Estimates for ideal, clean interfaces

## film of monoclinic V2O5(001) on orthorhombic Sr2PdO3(001)
estimated r2SCAN+rVV10 results
work of separation: 0.77 J/m²

## film of rhombohedral Ga2O3(01-12) on α-SnWO4(010)
estimated r2SCAN+rVV10 results
work of separation: 0.79 J/m²

## Im-3m Fe(110) on Pnma Ni3B(010)
estimated r2SCAN+rVV10 results
work of separation: 4.67 J/m²

## film of hexagonal WC(10-10) on rhombohedral KLaS2(10-14)
estimated r2SCAN+rVV10 results
remark: this method failed a lab check: work of separation
work of separation: 0.9 J/m²

## film of tetragonal NbAs(001) on rhombohedral PdCoO2(01-15)
estimated r2SCAN+rVV10 results
work of separation: 3.98 J/m²

## film of hexagonal InGaO3(11-20) on half-Heusler VFeSb(100)
estimated r2SCAN+rVV10 results
work of separation: 2.14 J/m²

## film of tetragonal CoPt(100) on cubic Cu3Au(110)
estimated r2SCAN+rVV10 results
work of separation: 4.34 J/m²

## Sr(111) on a Ta2C(0001) (anti-CdI2 type) substrate
estimated r2SCAN+rVV10 results
remark: this method has passed no lab check, and failed one on pairs that react
work of separation: 2.04 J/m²

## I4/mcm V5Si3(100) on Fm-3m Ir(100)
estimated r2SCAN+rVV10 results
work of separation: 6.04 J/m²

## Tl(0001) on a MgF2(100) (rutile type) substrate
estimated r2SCAN+rVV10 results
remark: this method failed a lab check: a work of adhesion's change between two substrates
work of separation: 0.29 J/m²

## Ni(111) on a Ga-terminated Ti2GaC(0001) (211 MAX type) substrate
estimated r2SCAN+rVV10 results
remark: this method has passed no lab check, and failed one on pairs that react
work of separation: 4.27 J/m²

## Fm-3m Pt(110) on Fm-3m CoSi2(111)
estimated r2SCAN+rVV10 results
work of separation: 4.43 J/m²

## film of cubic LaSn3(110) on tetragonal Ti4O5(001)
estimated r2SCAN+rVV10 results
work of separation: 1.13 J/m²

## film of monoclinic NbTe2(10-1) on hexagonal LiPd(10-11)
estimated r2SCAN+rVV10 results
work of separation: 1.17 J/m²

## film of cubic V3Si(100) on TiSi2(010) (Cmcm)
estimated r2SCAN+rVV10 results
work of separation: 3.84 J/m²

## film of orthorhombic PtO2(010) on orthorhombic KO(111)
estimated r2SCAN+rVV10 results
work of separation: 1.02 J/m²

## film of cubic ScSb(100) on trigonal SrZn2P2(10-11)
estimated r2SCAN+rVV10 results
remark: this method failed a lab check: work of separation
work of separation: 0.78 J/m²

## film of hexagonal Mg(10-11) on rock-salt TbAs(100)
estimated r2SCAN+rVV10 results
work of separation: 1.2 J/m²

## film of CsCl-type SmRh(111) on hexagonal WSe2(0001)
estimated r2SCAN+rVV10 results
remark: this method failed a lab check: work of separation
work of separation: 1.16 J/m²

## Im-3m Cs(110) on Im-3m Mo(110)
estimated r2SCAN+rVV10 results
work of separation: 0.9 J/m²

## film of orthorhombic RuB2(110) on PbFCl-type LaSF(001)
estimated r2SCAN+rVV10 results
remark: this method failed a lab check: work of separation
work of separation: 1.16 J/m²

## Pnma HfSi(210) on Fd-3m YNi2(110)
estimated r2SCAN+rVV10 results
work of separation: 3.4 J/m²

## film of tetragonal TaMoN(001) on tetragonal CuGaS2(103)
estimated r2SCAN+rVV10 results
remark: this method failed a lab check: work of separation
work of separation: 1.36 J/m²

## film of cubic DyH2(111) on monoclinic TaSb2(20-1)
estimated r2SCAN+rVV10 results
work of separation: 1.64 J/m²

## film of hexagonal TaB2(0001) on cubic KMgF3(100)
estimated r2SCAN+rVV10 results
remark: this method failed a lab check: work of separation
work of separation: 0.85 J/m²

## film of orthorhombic NbB(001) on monoclinic Ga2O3(100)
estimated r2SCAN+rVV10 results
remark: this method failed a lab check: work of separation
work of separation: 1.67 J/m²

## film of rhombohedral RbTmO2(10-14) on cubic Si(111)
estimated r2SCAN+rVV10 results
work of separation: 1.45 J/m²

## film of tetragonal NbTe4(100) on β-Mo2N(001)
estimated r2SCAN+rVV10 results
work of separation: 1.63 J/m²

## Fm-3m CdO(100) on P63/mmc MoSe2(0001)
estimated r2SCAN+rVV10 results
work of separation: 0.52 J/m²

## film of tetragonal NbP(001) on monoclinic MgV2O6(001)
estimated r2SCAN+rVV10 results
remark: this method failed a lab check: work of separation
work of separation: 2.75 J/m²

## P4/mbm Mo3B2(100) on P3121 BaZnO2(01-12)
estimated r2SCAN+rVV10 results
remark: this method failed a lab check: work of separation
work of separation: 2.45 J/m²

## film of C15 ZrW2(100) on cubic PbS(110)
estimated r2SCAN+rVV10 results
remark: this method failed a lab check: work of separation
work of separation: 2.58 J/m²